Estimates from a network trained on simulations for known or invented materials (not calculations)

barium tetragermanate-type BaO9Si4 (P321), temperature: 300 K by ML-r²SCAN -> kL (no isotope scattering) 6.5 W/m·K
Ba2Al5O9F (Pnn2) by ML-HSE -> estimated electronic band gap 6.20 eV
Al4As3Mg4PSe4 (R32) by ML-r²SCAN -> clamped-ion permittivity ε∞ computed with the r2SCAN functional 6.07
NaCd4O8 (C2/m), (001) surface by ML-r²SCAN -> work function φ 4.74 eV
MgOPbSr2(113) slab (P4/mmm) by an ML model of the study of adsorption in HSE06+D4 (starting from r2SCAN+rVV10's structures) -> E_ads of CO (HSE06+D4) -1.02 eV
Ba2CHf6I16 (P21) by ML-HSE -> estimated electronic band gap 0.89 eV
GaP–In0.5625Ga0.4375P heterointerface, strained to GaAs (001) by ML-HSE06 + SOC (remark: this method failed a lab check) -> valence band lineup (first layer measured from the second layer) 0.16 eV
Cu2MgO3 (Cmmm) by ML-r2SCAN+U -> estimated electronic band gap 1.47 eV